Output of a DFT surrogate for known or invented materials

| compound | space group | theory | remark | predicted band-gap energy [eV] |
|---|---|---|---|---|
| CuGa3Co8Se16 | P-4m2 | ML-DFT (r2SCAN) | - | 0.1 |
| (ClH4)2Nd2(CO3)(C2O4)3·2H2O | P-1 | ML-r2SCAN+rVV10 | 4f levels left out | 3.6 |
| AlGa2F12 | P21 | ML-r2SCAN+U+rVV10 | - | 1.5 |
| Ba2Cu3Br12 | P-1 | ML-DFT (r2SCAN) | - | 0.0 |